{"compound": "Ge1 Mo6 Se8", "space_group": "#148", "system": "(01-12)-oriented surface", "method": "ML-r²SCAN", "work function Φ [eV]": 5.23}
{"compound": "Ba0.5Pb0.5Hf0.25Ti0.75O3/CaSnO3 on BiSc0.75In0.25O3(001)", "method": "an ML model of a dielectric-dependent hybrid + SOC", "remark": "this method failed a lab check", "VBM of Ba0.5Pb0.5Hf0.25Ti0.75O3 relative to CaSnO3 [eV]": 1.40}
{"compound": "C3H3Ag3I3N3", "space_group": "#2", "method": "ML-r2SCAN+rVV10", "conduction-band effective mass [m_e]": 1.54}
{"compound": "Ga2 Ru3 Sc1", "space_group": "#187", "method": "ML-r²SCAN", "estimated Eg [eV]": 0.00}
{"compound": "amorphous Si85Fe9Zr6 oxide", "method": "ML-r²SCAN", "remark": "a learned potential made the glass", "static k value": 4.53}
{"compound": "Ge2 Hf1", "space_group": "#63", "method": "ML-r²SCAN", "electron-phonon resistivity at 300 K [μΩ cm]": 26.5}
{"compound": "F6 In1 P1", "space_group": "#205", "system": "In(P) center, in the growth environment that most promotes this defect", "method": "ML-r2SCAN with HSE06 band edges", "remark": "further charges may be stable", "formation energy (EF = Eg/2) [eV]": 0.94}
{"compound": "As1 Ba1 Cd1 H1", "space_group": "#129", "method": "ML-r²SCAN", "static relative permittivity": 18.8}